Estimates for ideal, clean interfaces

At the ML-r2SCAN+rVV10 level, cubic ScPt(110) on a tetragonal Pd4Se(100) substrate shows a work of separation of 3.61 J m⁻².